This document contains no calculations or measurements, only machine-learned estimates of what each named method would give. Some random noise has been added.

Note that the estimated r2SCAN segregation energy (dopant energy at the best interface site minus that inside the semiconductor) for Cu on Si(110) with the Cl interstitial at the interface (remark: an idealized interface) is -1.4 eV.
Note that the estimated r2SCAN interfacial work of separation for the Sn(100)/rhenium diboride-type ReB2(11-20) interface with 7.1 atoms/nm² of C (remark: not checked against measurements) is 0.9 J/m2.
Within the estimated r2SCAN approximation, the relaxed separation work (lower of the values for leaving the impurity on the film or on the substrate) for a film of Al(111) on MoSi2(101) (molybdenum disilicide structure) with a sheet density of 3.7e14 Si atoms per cm² at the interface (remark: not checked against measurements) takes the value 1.7 J/m2.
Applied to substitutional Se in the interfacial region of HfOs (relaxed from COD 1523505)/Si(110) (remark: an idealized interface), estimated r2SCAN gives the solute segregation energy (energy with the dopant at its preferred interface site less that with it in the semiconductor) as -1.95 eV.
With the estimated r2SCAN functional, the impurity-modified work of separation for Au(001) bonded to HfGeO4(001) (scheelite structure) with a sheet density of 1.4e15 Si atoms per cm² in between (remark: not checked against measurements) works out to about 0.9 J/m².
The value we adopt for the estimated HSE06 neutral binding energy (referenced to the two isolated neutral defects, positive if pairing is favoured) of the Ru_i defect as a nearest neighbour of one Bi atom in place of a host Sn atom in litharge-type SnO is about 0.5 eV.
We consider the Sb(0001)/Hf-ended HfB2(0001) (aluminium diboride structure) boundary decorated with B at a dose of 2.9e14 cm^-2 (remark: not checked against measurements), for which the estimated r2SCAN work of separation after relaxation is 2.2 J/m2.
System: the Cu interstitial and Cl on the S sublattice side by side in zinc-blende ZnS; functional: estimated HSE06; neutral-pair binding energy (positive when the pair is more stable than its separate neutral parts): about 0.7 eV.
Estimated r2SCAN+rVV10 puts the relaxed separation work (lower of the values for leaving the impurity on the film or on the substrate) for Al3Sc(111) on rock salt-type ZrC(001) with an amount of N equivalent to 0.80 ML between them (remark: this method has passed no lab check, and failed one on pairs that react) at 1.0 J/m2.
The bulk-to-interface segregation energy that estimated r2SCAN assigns to Al at an interstitial site at the interface that SiGe(001) forms with HfSi2 (C49) (remark: an idealized interface) is -2.16 eV.
Going by estimated HSE06, the binding energy (neutral pair relative to its separate neutral parts, positive if bound) for a complex of one Mn atom in place of a host Hf atom and Nb on the Hf sublattice at nearest-neighbour separation in polar orthorhombic HfO2 should be 4.5 eV.
Applied to a pair of adjacent defects in HfZrO4 comprising Au at a site normally held by Zr and a single Na atom replacing Hf, estimated HSE06 gives the pair binding energy (neutral charge states, negative if unbound) as about 0.68 eV.
For Al at an interstitial site adjacent to one Ni atom in place of a host Al atom in α-Al2O3 (remark: all defects neutral), estimated HSE06 gives the pairwise binding energy as about 4.5 eV.
